Learned estimates of DFT results for real and hypothetical materials (not calculations):

We ran ML-r2SCAN meta-GGA on Mg2Cu2Si (C2/c) and found that its Fermi-surface rms average of v_F is 7.1 ×10⁵ m/s.

We ran ML-r2SCAN meta-GGA on trigonal Ti2YSr3O9 (P-3m1) and found that its Fermi-surface rms average of v_F is 1.8 ×10⁵ m/s.